Q: What does ML-r2SCAN+rVV10 with HSE06 band edges give for a R-3c GaF3 (01-12)/F-43m BN (100) junction, fit 2?
A: The barrier height for holes going from GaF3 to BN is -4.24 eV.

Task: estimate the ML-r2SCAN+rVV10 with HSE06 band edges result for a P2_1/m In6S7 (101)/P-4m2 InGaSb2 (112) [zincblende (110)] junction.
Answer: barrier height for holes going from In6S7 to InGaSb2 -0.41 eV